Surrogate-model predictions

Within ML-estimated r²SCAN+rVV10, GaGeTe(0001) [R-3m] on a Ge(110) [Fd-3m] substrate is found to have an interfacial work of separation of 0.28 J/m2.